Estimates for ideal, clean interfaces

Q: What does estimated r²SCAN+rVV10 give for orthorhombic Ta3N5(110) on a rhombohedral MgTiO3(01-12) substrate?
A: The interface separation energy is 1.48 J/m2.